Machine-learning estimates, not calculations

P6/mmm TaB2(10-12) on Fm-3m Al(100)
functional: estimated r2SCAN+rVV10
work of separation: 3 J m-2

Mg(0001) covered by Nb4O5(100)
functional: estimated r2SCAN+rVV10
work of separation: 2.1 J m-2

Cu2ZnSnS4(100) covered by AlGa3N4(010) [wurtzite (11-20)]
functional: estimated r2SCAN+rVV10
work of separation: 1.1 J m-2

CrN(100) covered by MgS(100)
functional: estimated r2SCAN+rVV10
work of separation: 0.6 J m-2

P63/mmc RhTe(10-10) on I-42d CdSnP2(100)
functional: estimated r2SCAN+rVV10
remark: this method failed a lab check: work of separation
work of separation: 1.1 J m-2

cubic CdS(110) covered by Nb3Al2C(110)
functional: estimated r2SCAN+rVV10
remark: this method failed a lab check: work of separation
work of separation: 2 J m-2

Pm-3m NdCd(111) on Pm-3m YbIn(110)
functional: estimated r2SCAN+rVV10
work of separation: 1.8 J m-2

R-3m SrSn2As2(0001) on Pnnm PtGe2(110)
functional: estimated r2SCAN+rVV10
work of separation: 0.7 J m-2